{"formula": "oxygen in palladium at 650 K", "xc": "ML-r2SCAN", "free energy of segregation to grain boundaries [eV]": -0.54}
{"formula": "titanium in copper at 750 K", "xc": "ML-r2SCAN", "free energy of segregation to grain boundaries [eV]": -0.43}
{"formula": "nitrogen in tungsten at 850 K", "xc": "ML-r2SCAN", "free energy of segregation to grain boundaries [eV]": -2.77}
{"formula": "iridium in platinum at 550 K", "xc": "ML-r2SCAN", "free energy of segregation to grain boundaries [eV]": 0.04}
{"formula": "iridium in aluminum at 450 K", "xc": "ML-r2SCAN", "free energy of segregation to grain boundaries [eV]": -0.63}
{"formula": "Ba in Pt at 750 K", "xc": "ML-r2SCAN", "free energy of segregation to grain boundaries [eV]": -1.93}
{"formula": "scandium in cobalt at 400 K", "xc": "ML-r2SCAN", "free energy of segregation to grain boundaries [eV]": -0.85}
{"formula": "magnesium in copper at 650 K", "xc": "ML-r2SCAN", "free energy of segregation to grain boundaries [eV]": -0.46}
{"formula": "Te in Ru at 700 K", "xc": "ML-r2SCAN", "free energy of segregation to grain boundaries [eV]": -1.01}
{"formula": "vanadium in tantalum at 750 K", "xc": "ML-r2SCAN", "free energy of segregation to grain boundaries [eV]": -0.35}
{"formula": "Mn in Ti at 650 K", "xc": "ML-r2SCAN", "free energy of segregation to grain boundaries [eV]": -0.17}
{"formula": "chlorine in titanium at 500 K", "xc": "ML-r2SCAN", "free energy of segregation to grain boundaries [eV]": -0.40}
{"formula": "iodine in silver at 650 K", "xc": "ML-r2SCAN", "free energy of segregation to grain boundaries [eV]": -0.62}
{"formula": "I in Ni at 400 K", "xc": "ML-r2SCAN", "free energy of segregation to grain boundaries [eV]": -1.35}
{"formula": "bromine in copper at 550 K", "xc": "ML-r2SCAN", "free energy of segregation to grain boundaries [eV]": -1.14}
{"formula": "strontium in platinum at 900 K", "xc": "ML-r2SCAN", "free energy of segregation to grain boundaries [eV]": -1.44}